Sample: SiNiBr6. Known ML-estimated bulk modulus B: 10.2 GPa.

Sample: BaMgSn. Known ML-estimated bulk modulus B: 35.4 GPa.

Sample: Ce<sub>2</sub>Ni<sub>12</sub>As<sub>7</sub>. Known ML-estimated bulk modulus B: 116 GPa.

Sample: Os0.9Mn0.1. Known ML-estimated bulk modulus B: 283 GPa.

Sample: Zn<sub>2</sub>TiH<sub>2</sub>O<sub>5</sub>. Known ML-estimated bulk modulus B: 62 GPa.

Sample: HgP2. Known ML-estimated bulk modulus B: 41.8 GPa.

Sample: Mn<sub>3</sub>S<sub>4</sub>. Known ML-estimated bulk modulus B: 49.8 GPa.